Machine-learning estimates, not calculations

crystal; theory; remark; work of separation [J m⁻²]
NdPt2(111) (Fd-3m) on a ZrRh3(110) (Pm-3m) substrate; ML-predicted r2SCAN+rVV10; -; 4.09
cerium(111)/rhenium diboride (11−20) (rhenium diboride structure) stack; ML-predicted r2SCAN+rVV10; this method has passed no lab check, and failed one on pairs that react; 4.23
vanadium(110)/zinc aluminate (001) (spinel structure) stack; ML-predicted r2SCAN+rVV10; this method failed a lab check: a work of adhesion's change between two substrates; 1.81
Pbcn Mo2C(010) on Fm-3m Rb2PbCl6(110); ML-predicted r2SCAN+rVV10; this method failed a lab check: work of separation; 1.96